| Compound | Symmetry | System | Method | Remark | Result |
|---|---|---|---|---|---|
| Cu₈Si (110) surface | No. 216 | - | ML-r²SCAN | - | work function 4.63 eV |
| Sr4Rh2O9 | P321 | (10-11) surface | ML-r²SCAN | - | surface energy 0.84 J/m² |
| Cs₂Cd₂AsP | No. 6 | - | ML-r²SCAN | - | mean lattice thermal conductivity with one isotope of each element at 300 K by the Boltzmann equation in r2SCAN 0.95 W/(m K) |
| monoclinic GdTaO₄ (111̄)/cubic SrHfO₃ (110) interface | - | - | ML-r2SCAN+rVV10 with HSE06 band edges | 4f levels left out | valence offset (film less substrate) -0.38 eV |
| cubic LiF (100)/cubic InP (100) interface | - | - | ML-r2SCAN+rVV10 | this method failed a lab check | work of separation 0.34 J/m² |
| GdBi₂O₄I (001) surface | No. 123 | from the bulk band edges | ML-r²SCAN | - | ionization potential 6.85 eV |
| Mg₂Cd₂TeSe₃ | No. 5 | Br(Te), in the growth that favours it most | ML-r2SCAN+rVV10 with HSE06 band edges | further charges may be stable | formation energy with Fermi level in mid gap 0.01 eV |
| BiCd₃Br₃ | No. 6 | - | ML-HSE | - | predicted band gap 1.12 eV |
| Cr (110) on top of Pd₂Si (101̄1) (Fe2P type) | - | - | ML-r2SCAN+rVV10 | this method failed a lab check | work of separation 3.33 J/m² |
| Li5V4N8 | P-3m1 | - | ML-r²SCAN | - | resistivity at 300 K 97 μΩ cm |
| LaScO3/Ba0.5Ca0.5HfO3 on KNbO3(001) | - | - | an ML model of a dielectric-dependent hybrid + SOC | this method failed a lab check | hole barrier from the first layer into the second 0.53 eV |
| KSc₅Te₈ | No. 12 | - | ML-r2SCAN+rVV10 | - | hole mass 0.37 m_e |